Machine-learning estimates, not calculations

α-quartz SiO2, Ba on Si's site next to Fe on Si's site / ML-estimated HSE06 (remark: shallow levels aren't counted) / 0/-1 level relative to the VBM: 2.54 eV
3C-SiC, vacancy-assisted Zn on Si sites (with V_Si) carrying total charge +2 / ML-r2SCAN / migration barrier: 4.69 eV